{"compound": "non-crystalline 79.8SnO₂·9.3Al₂O₃·10.9WO₃", "method": "ML-r2SCAN with HSE06's shift", "remark": "a learned potential made the glass; this method failed a lab check", "estimated Tauc-plot optical bandgap [eV]": 3.08}
{"compound": "Rb₃PTeSeS₂ (100) surface", "space_group": "P2₁/c, no. 14", "method": "ML-r2SCAN", "ionization potential (IP) [eV]": 4.58}
{"compound": "Cu(001) in contact with rutile-type TiO₂(110)", "method": "ML-r2SCAN+rVV10 with HSE06 band edges", "Schottky barrier to the conduction band [eV]": 0.46}
{"compound": "Sr3Ta4O12", "space_group": "Im-3m", "system": "neutral O vacancy, O-rich", "method": "ML-r2SCAN", "energy of formation [eV]": 6.93}
{"compound": "Pt(001) on CeO2(111) (fluorite structure)", "method": "ML-r2SCAN+rVV10 with HSE06 band edges", "Schottky barrier to the conduction band [eV]": 0.96}
{"compound": "Pd₅Ga₆Al", "space_group": "Immm, no. 71", "method": "ML-r2SCAN", "shear modulus [GPa]": 34.2}
{"compound": "Se(101̄0) deposited on K₂S(111)", "method": "ML-r2SCAN+rVV10 with HSE06 band edges", "Ev(Se) - Ev(K₂S) [eV]": -0.16}
{"compound": "MgAuGa", "space_group": "P6̄2m, no. 189", "system": "(Au_Ga + Ga_Au) defect complex, charge: 0", "method": "ML-r2SCAN", "energy cost of swapping two nearby atoms [eV]": 0.53}
{"compound": "Hf₂ZrSi₂", "space_group": "Pmc2₁, no. 26", "method": "ML-r2SCAN", "shear modulus [GPa]": 99}
{"compound": "CaLu2ZrTe6", "space_group": "C2/m", "method": "ML-HSE06", "estimated band gap Eg [eV]": 1.10}
{"compound": "NaGaGeAs₂", "space_group": "R3m, no. 160", "method": "ML-r2SCAN+rVV10", "lattice contribution to the thermal conductivity at 300 K (directional average, single isotope per element, r2SCAN + BTE) [W/m-K]": 5.3}
{"compound": "Cu₂CdSiTe₄(001) deposited on hexagonal CdS(101̄0)", "method": "ML-r2SCAN+rVV10 with HSE06 band edges", "Ev(Cu₂CdSiTe₄) - Ev(CdS) [eV]": 1.34}
{"compound": "Ti₂NbTe", "space_group": "P4/mmm, no. 123", "method": "ML-r2SCAN+rVV10", "estimated band gap Eg [eV]": 0.00}
{"compound": "amorphous Ta44Bi43Ti13 oxide", "method": "ML-r2SCAN+rVV10", "remark": "a learned potential made the glass", "mass density ρm [g/cm^3]": 7.89}
{"compound": "1L-MoSe₂/Td-MoTe₂", "method": "ML-r2SCAN+rVV10", "unrelaxed separation energy per unit area [J m-2]": 0.27}
{"compound": "Ca12Tl4SbN2F4", "space_group": "Fm-3m", "method": "ML-r2SCAN", "bulk modulus K [GPa]": 50.8}
{"compound": "Ba4HfTi3O12", "space_group": "I4mm", "method": "ML-r2SCAN", "orientation-averaged linear expansion coefficient α(300 K) [ppm/°C]": 9.8}
{"compound": "Y₃SnN₄H", "space_group": "I4/mcm, no. 140", "method": "ML-HSE06", "estimated band gap Eg [eV]": 2.22}
{"compound": "KMgF₃(100) deposited on Cu₂ZnGeS₄(001)", "method": "ML-r2SCAN+rVV10 with HSE06 band edges", "Ev(KMgF₃) - Ev(Cu₂ZnGeS₄) [eV]": -4.11}
{"compound": "I4/mcm SrS2(112) on Pnma Ca2Si(001)", "method": "ML-r2SCAN+rVV10", "remark": "this method failed a lab check", "ideal work of separation (W_sep) [J m-2]": 1.53}
{"compound": "SrSe", "space_group": "Cmcm", "system": "Se vacancy, in the growth that favours it most", "method": "ML-r2SCAN+rVV10 with HSE06 band edges", "remark": "further charges may be stable", "defect formation energy at mid-gap [eV]": -0.56}
{"compound": "tellurium in aluminum at 650 K", "method": "ML-r2SCAN", "ΔG_seg at grain boundaries [eV]": -1.08}
{"compound": "Li2V(CO3)(AsO4)", "space_group": "P21", "method": "ML-r2SCAN+U", "hole effective mass mp* [m₀]": 13.3}
{"compound": "ordered CsYTe₁.₅Se₀.₅", "space_group": "P3m1, no. 156", "system": "yttrium self-interstitial", "method": "ML-r2SCAN+rVV10 with HSE06 band edges", "remark": "further charges may be stable", "trap level Et − Ev (+/0) [eV]": 1.81}
{"compound": "Nb", "space_group": "Im-3m", "system": "dilute As solute", "method": "ML-r2SCAN", "solution energy E_sol (elemental solute reference) [eV]": -1.24}
{"compound": "MgGa₂GeO₆", "space_group": "Imma, no. 74", "method": "ML-r2SCAN", "shear modulus [GPa]": 94}
{"compound": "Cr₂AlC(0001) grown on Mo₂C(010)", "method": "ML-r2SCAN+rVV10", "remark": "this method failed a lab check", "ideal work of separation (W_sep) [J m-2]": 5.23}
{"compound": "H-terminated diamond(111)/NiZn interface", "method": "ML-r2SCAN", "interfacial energy γ [J m-2]": 0.22}
{"compound": "low-cristobalite GaPO₄ (310) surface", "system": "from the bulk band edges", "method": "ML-HSE06", "ionization potential (IP) [eV]": 10.07}
{"compound": "CsRhP₂S₇ (100) surface", "space_group": "C2, no. 5", "system": "from the bulk band edges", "method": "ML-HSE06", "ionization potential (IP) [eV]": 6.11}
{"compound": "Hg₂SiF₆ (100) surface", "space_group": "P1̄, no. 2", "method": "ML-r2SCAN+rVV10", "ionization potential (IP) [eV]": 8.20}
{"compound": "In(101) in contact with Ti-terminated PbTiO₃(100)", "method": "ML-r2SCAN+rVV10 with HSE06 band edges", "Schottky barrier to the conduction band [eV]": 0.61}